Surrogate-model predictions

Pm-3n Mo3Si(110) on P-6m2 TaN(10-10) | surrogate r²SCAN+rVV10 | work of separation (WoS): 3.3 J m-2
CuPd(110) on SrSnO3(001) (orthorhombic perovskite structure) | surrogate r²SCAN+rVV10 (remark: this method failed a lab check: a work of adhesion's change between two substrates) | interfacial cleavage energy: 1.5 J m-2
cubic Y2C3(100) deposited on cubic MnSe(100) | surrogate r²SCAN+rVV10 (remark: this method failed a lab check: work of separation) | work of separation (WoS): 1.4 J m-2
hexagonal Cd(10-11) deposited on tetragonal InGaSb2(100) [zincblende (110)] | surrogate r²SCAN+rVV10 (remark: this method failed a lab check: work of separation) | work of separation (WoS): 1 J m-2
cubic Ni(100) deposited on monoclinic Zn2V2O7(110) | surrogate r²SCAN+rVV10 (remark: this method failed a lab check: work of separation) | work of separation (WoS): 1.6 J m-2
hexagonal WSe2(0001) deposited on tetragonal SmSF(001) | surrogate r²SCAN+rVV10 | work of separation (WoS): 0.3 J m-2
Cu(001) in contact with Sr-terminated SrVO3(001) (cubic perovskite structure) | surrogate r²SCAN+rVV10 (remark: this method has passed no lab check, and failed one on pairs that react) | interfacial cleavage energy: 1 J m-2
P6/mmm NbB2(10-11) on Pm-3m TbZn(110) | surrogate r²SCAN+rVV10 | work of separation (WoS): 2.9 J m-2
P-62m TaN(10-11) on P63/mmc Mo2GaC(10-12) | surrogate r²SCAN+rVV10 | work of separation (WoS): 3.1 J m-2
cubic K2SnCl6(110) deposited on orthorhombic ScAlO3(100) | surrogate r²SCAN+rVV10 | work of separation (WoS): 0.5 J m-2
rhombohedral LaCuO3(10-14) deposited on hexagonal HfB2(10-11) | surrogate r²SCAN+rVV10 | work of separation (WoS): 4.1 J m-2
Pnma PtGe(011) on R-3m NaLuS2(10-14) | surrogate r²SCAN+rVV10 (remark: this method failed a lab check: work of separation) | work of separation (WoS): 0.7 J m-2
cubic K(100) deposited on orthorhombic Ag2BaSnSe4(001) | surrogate r²SCAN+rVV10 (remark: this method failed a lab check: work of separation) | work of separation (WoS): 1.3 J m-2
P-62m SrP(10-10) on Pm-3m Ca3BiN(110) | surrogate r²SCAN+rVV10 | work of separation (WoS): 0.9 J m-2
hexagonal LaCu2(0001) deposited on tetragonal Ni3P(101) | surrogate r²SCAN+rVV10 | work of separation (WoS): 3.1 J m-2
cubic MgAu(110) deposited on monoclinic La2SiO5(010) | surrogate r²SCAN+rVV10 (remark: this method failed a lab check: work of separation) | work of separation (WoS): 0.9 J m-2
cubic PrPt2(111) deposited on cubic Li3Sb(100) | surrogate r²SCAN+rVV10 (remark: this method failed a lab check: work of separation) | work of separation (WoS): 1.9 J m-2
monoclinic NbAs2(20-1) deposited on rhombohedral AgInO2(01-12) | surrogate r²SCAN+rVV10 (remark: this method failed a lab check: work of separation) | work of separation (WoS): 1.5 J m-2
cubic SrO(100) deposited on tetragonal AgIn5Se8(001) | surrogate r²SCAN+rVV10 | work of separation (WoS): 0.5 J m-2
cubic HfRu(100) deposited on 4H SiC(10-10) | surrogate r²SCAN+rVV10 (remark: this method failed a lab check: work of separation) | work of separation (WoS): 4.6 J m-2
orthorhombic FeAl6(001) deposited on TiO2(110) [P42/mnm] | surrogate r²SCAN+rVV10 (remark: this method failed a lab check: work of separation) | work of separation (WoS): 1.7 J m-2
I4/mcm Hf2Si(101) on Cmc21 WP2(010) | surrogate r²SCAN+rVV10 | work of separation (WoS): 3.5 J m-2
tetragonal ZrO2(101) deposited on monoclinic PrCuS2(001) | surrogate r²SCAN+rVV10 | work of separation (WoS): 1 J m-2
cubic PtAl(110) deposited on tetragonal TiAl3(001) | surrogate r²SCAN+rVV10 | work of separation (WoS): 3.6 J m-2
orthorhombic YSi(001) deposited on hexagonal NbAu2(11-20) | surrogate r²SCAN+rVV10 | work of separation (WoS): 2.9 J m-2
cubic Ba3SnO(100) deposited on cubic LaN(100) | surrogate r²SCAN+rVV10 (remark: this method failed a lab check: work of separation) | work of separation (WoS): 1.2 J m-2
cubic MgAu(111) deposited on cubic AlAs(110) | surrogate r²SCAN+rVV10 (remark: this method failed a lab check: work of separation) | work of separation (WoS): 1.2 J m-2
cubic YIr2(110) deposited on cubic NdMg2(111) | surrogate r²SCAN+rVV10 | work of separation (WoS): 3.5 J m-2
P4/mmm TiAl(110) on P63/mmc AuSn(10-10) | surrogate r²SCAN+rVV10 | work of separation (WoS): 2.2 J m-2
P63/mmc Zr3Al3C5(0001) on P63/mmc Ti2AlN(0001) | surrogate r²SCAN+rVV10 | work of separation (WoS): 3.8 J m-2
orthorhombic NiSb2(101) deposited on cubic BaO(100) | surrogate r²SCAN+rVV10 (remark: this method failed a lab check: work of separation) | work of separation (WoS): 0.5 J m-2
orthorhombic YFeO3(110) deposited on hexagonal MoTe2(0001) | surrogate r²SCAN+rVV10 | work of separation (WoS): 0.4 J m-2